Rough figures, taken from calculations and perturbed at random.

For a system consisting of B for Si in plane 3 (site 1, with 4 Si as neighbours) at a contact of amorphous Ti0.50Si0.50 on Si, sample 26, the approximate r2SCAN (Ansatz, unrelaxed) shift of the electron barrier is about 0.28 eV.
Approximate DFT-HSE06 predicts the metastable transition level below conduction band (+1/0) for gallium on the zinc site adjacent to a zinc vacancy defect in monoclinic IGZO (P2/m, #10, alloy in an ordered configuration) to be about 2.3 eV.
Approximate r2SCAN (VASP, relaxed) predicts the shift of the electron barrier for S for Si in plane 1 (site 6, with 3 Ti and 3 Si as neighbours) at a contact of amorphous Ti0.50(Si,Ge)0.50 on Si0.5Ge0.5, wide sample 2 to be about -0.08 eV.
If approximate DFT-HSE06 is used for N_i migration in 4H-silicon carbide (1- charge state), the resulting migration barrier (within the (0 0 1) plane) is 2.47 eV.
Q: What is the approximate DFT-r2SCAN metastable transition level above valence band (+4/+3) for a carbon dopant on an oxygen site in tetragonal rutile tin dioxide (remark: C_O(+4) may not be converged; the host may rearrange around C_O(+4))? A: 1.5 eV.
This section concerns a vertical PtSSe/SiH heterostructure of monolayers, whose electron barrier from the lower sheet into the upper in approximate r2SCAN+rVV10 with HSE06 band edges is about -1.60 eV.
The binding energy (positive if they attract) (between neutral defects) for a tellurium dopant on an arsenic site adjacent to hydrogen in an interstitial position in zinc-blende aluminum arsenide, according to approximate DFT-HSE06, is about 2.53 eV.
For the transition level above valence band (+2/+1) for an iron dopant on an aluminum site in alpha-alumina, the approximate DFT-r2SCAN value is 0.9 eV.
The approximate DFT-r2SCAN prediction for the partition energy (inside Si0.75Ge0.25 less inside Si) of B in place of Ge or Si at the interface of Si0.75Ge0.25 on Si(110) (1.19×10¹⁴ per cm²) (remark: the alloy is an ordered stand-in) is about -0.2 eV.
